These calculated values have been blurred a little, so none is exact

Formula, Space group, Case, Method, Remark, Result
α-quartz GeO2, "P3121, #152", "migration of the C_O–Vac_O pair, charge state -2", approximate r²SCAN, -, [0 0 1] migration barrier 2.68 eV
cuprite Cu2O, "Pn-3m, #224", "Ru hopping between interstitial positions, charge state +1, unpaired electrons: 3", approximate r²SCAN, "The search reached its limit of time before it had tried every likely hop, so a lower path is likelier than usual; The lowest form's or the saddle's largest moves, in the smaller cell and then in HSE06, add up to over 0.8 Å, so HSE06's value is less sure", 3D migration energy barrier Em 0.88 eV
Al2O3, C2/m, "Sn migration by the interstitial mechanism, θ-phase, charge 0", approximate HSE, -, [0 1 0] migration barrier 0.86 eV
orthorhombic YF3, "Pnma, #62", "Fe hopping between interstitial positions, charge state 0, unpaired electrons: 2", approximate r²SCAN, "The lowest form's or the saddle's largest moves, in the smaller cell and then in HSE06, add up to over 0.8 Å, so HSE06's value is less sure", [0 1 0] migration barrier 0.13 eV
zircon-type ZrSiO4, "I41/amd, #141", "migration of the N_O–Vac_O pair, charge state -1", approximate HSE, At the highest saddle the closed shell isn't the lowest electronic state, 3D migration energy barrier Em 4.49 eV